Rough figures, taken from calculations and perturbed at random

approximate HSE06 predicts that F substituting for O next to H at an interstitial site in baddeleyite-type HfO2 has a binding energy for E_F pinned at the host's own trapped hole's level of 0.06 eV.